Machine-learning estimates, not calculations

CdS (0001)A [P6_3mc] on top of Bi2Te2S (0001) [R-3m] was studied in ML-r2SCAN+rVV10, where its interface separation energy equals 0.25 J/m2.
Pt2Te3 (0001) [R-3m] on top of Co2FeSi (110) [Fm-3m] was studied in ML-r2SCAN+rVV10, where its interface separation energy equals 1.32 J/m2.
TiRe (110) [Pm-3m] on top of OsAs2 (010) [Pnnm] was studied in ML-r2SCAN+rVV10 (remark: this method failed a lab check: work of separation), where its interface separation energy equals 3.82 J/m2.
Within ML-r2SCAN+rVV10, Cu (100) [Fm-3m] on top of MoO3 (100) [Pnma] (remark: this method failed a lab check: work of separation) is found to have an interface separation energy of 1.08 J/m2.
Within ML-r2SCAN+rVV10, MgAl2Se4 (0001) [R-3m] on top of MnTiO3 (0001) [R-3] is found to have an interface separation energy of 0.38 J/m2.
V (110) deposited on Hf-terminated HfB2 (0001) was studied in ML-r2SCAN+rVV10 (remark: this method has passed no lab check, and failed one on pairs that react), where its work of interfacial separation per unit area equals 4.74 J/m2.
Within ML-r2SCAN+rVV10, Im-3m Li(100) on P42/mnm MgTa2O6(101) (remark: this method failed a lab check: work of separation) is found to have an interface separation energy of 1.52 J/m2.
Ccce AuSn4(010) on Fm-3m ZrC(100) was studied in ML-r2SCAN+rVV10, where its interface separation energy equals 1.77 J/m2.
Within ML-r2SCAN+rVV10, Cr (111) [Im-3m] on top of ZrO2 (111) [Fm-3m] (remark: this method failed a lab check: work of separation) is found to have an interface separation energy of 1.58 J/m2.
Within ML-r2SCAN+rVV10, Ho (0001) [P6_3/mmc] on top of Ba4Sb2O (101) [I4/mmm] (remark: this method failed a lab check: work of separation) is found to have an interface separation energy of 1.22 J/m2.
Mo (110) deposited on WSi2 (001) was studied in ML-r2SCAN+rVV10 (remark: this method has passed no lab check, and failed one on pairs that react), where its work of interfacial separation per unit area equals 4.69 J/m2.
Fe (110) deposited on Al-terminated Ta2AlC (0001) was studied in ML-r2SCAN+rVV10 (remark: this method has passed no lab check, and failed one on pairs that react), where its work of interfacial separation per unit area equals 3.74 J/m2.